Surrogate-model predictions

{"formula": "cubic PrMg(100)/orthorhombic TiB(210) junction", "xc": "ML-predicted r²SCAN+rVV10", "W_sep [J/m^2]": 2.5}
{"formula": "hexagonal ZnO(112̄0)/cubic CeO₂(110) junction", "xc": "ML-predicted r²SCAN+rVV10", "W_sep [J/m^2]": 1}
{"formula": "cubic K(100)/hexagonal YSi₂(101̄1) junction", "xc": "ML-predicted r²SCAN+rVV10", "W_sep [J/m^2]": 0.7}
{"formula": "cubic LuMg(100)/cubic TiN(100) junction", "xc": "ML-predicted r²SCAN+rVV10", "W_sep [J/m^2]": 2.1}